Estimated by a model fitted to DFT

Crystal; Method; Work of separation per unit area [J/m^2]
MnGa(001)/Ba₂Nb₅O₉(001) stack; ML-predicted r²SCAN+rVV10; 1.8